Estimated by a model fitted to DFT

crystal  theory  work of separation [J/m²]
Al(100) (Fm$\bar{3}$m)/Nb(111) (Im$\bar{3}$m) interface  ML-predicted r²SCAN+rVV10  3.7